# Neural-network predictions for possibly hypothetical materials

Task: estimate the ML-r²SCAN result for C/N site exchange in C9H13N3O5 [P21, monoclinic] (charge: 0).
Answer: E_f (close antisite pair) 1.05 eV

Task: estimate the ML-r²SCAN result for the (010) surface of V3W2Mo [Cmmm].
Answer: work function 4.80 eV

Q: What does ML-r²SCAN give for Ca7Hf10Zr21 [P1, triclinic]?
A: The G-modulus is 35.0 GPa.

Q: What does ML-HSE06 give for Tl2O [R-3m, rhombohedral]?
A: The estimated bandgap is 0.94 eV.

Task: estimate the ML-r²SCAN result for Al16Ga8SiGe5O48 [P2/m, monoclinic].
Answer: low-frequency dielectric constant 9.2

Q: What does ML-r2SCAN+rVV10 give for WS2 monolayer contacted by MoSi2(110)?
A: The energy per unit area to separate the interface into unrelaxed slabs is 0.65 J m-2.

Task: estimate the ML-HSE06+SOC result for GaN/Zn0.625Mg0.375O on a (10−10) GaN substrate (remark: this method failed a lab check).
Answer: band offset CBM(Mg0.375Zn0.625O) − CBM(GaN) 0.11 eV

Q: What does ML-r2SCAN on a learned potential's paths give for interstitial S diffusion in Na3InCr2S6 [C2/m, monoclinic] (path: the easiest)?
A: The activation barrier for hopping is 0.56 eV.

Task: estimate the ML-RPBE result for the (112) surface of CaCoIr5Sb [P4/mmm].
Answer: OH adsorption energy (RPBE) -0.18 eV

Q: What does an ML model of a dielectric-dependent hybrid+SOC give for PbSnO3/Ba0.5Pb0.5Hf0.75Ti0.25O3 on a (001) Ba0.5Ca0.5HfO3 substrate (remark: this method failed a lab check)?
A: The band offset VBM(PbSnO3) − VBM(Ba0.5Pb0.5Hf0.75Ti0.25O3) is -0.01 eV.

Q: What does ML-r2SCAN+rVV10 give for the (023) facet of As2VO5 [Cmc21, orthorhombic]?
A: The ionization potential is 5.33 eV.

Task: estimate the ML-r²SCAN result for crystalline Al3Ta on a HfO2 substrate (remark: a learned potential made the glass).
Answer: work per unit area to separate the interface without relaxation 2.14 J m-2